Rough figures, taken from calculations and perturbed at random.

The segregation energy normalized by the number of defects for the Ru (10-13) grain boundary with S at interstitial site 1, according to approximate LDA (Quantum ESPRESSO, on a learned potential's structure), is -0.5 eV.
Entry for the Ru (21-30) grain boundary with N at interstitial site 1: approximate r2SCAN (VASP, on a learned potential's structure, cutoff ev: 450, mesh ang: 32, semicore: True) segregation energy normalized by the number of defects = about -1.9 eV.
Approximate r2SCAN (Ansatz, on a learned potential's structure, grain ang: 11.5, mesh ang: 24, relaxed ang: 8.5) segregation energy normalized by the number of defects for a Σ13(134) boundary in iridium with carbon occupying interstice 3 and with fluorine and nitrogen replacing the host atoms at the loose and tight sites respectively: -1.64 eV.
For the segregation energy normalized by the number of defects of a Ru (10-11) GB with N segregated to interstitial site 2 and C to interstitial site 3, approximate r²SCAN yields about -0.27 eV.
